Q: What does ML-r2SCAN give for tetragonal ScPt5Ge [P4/mmm, no. 123]?
A: The hydrostatic bulk modulus is 209 GPa.

Q: What does ML-r2SCAN give for Ba6PdCu [P-31c]?
A: The plasmonic quality −ε1/ε2 at 633 nm is 0.73.

Q: What does ML-r2SCAN give for tetragonal Ti4Co5Al [P4/mmm, no. 123]?
A: The resistivity times mean free path along best axis is 12.8 ×10⁻¹⁶ Ω m².

Task: estimate the ML-r2SCAN result for tetragonal Sc3Ag11BiSb [I-4, no. 82].
Answer: resistivity times mean free path along best axis 40.0 ×10⁻¹⁶ Ω m²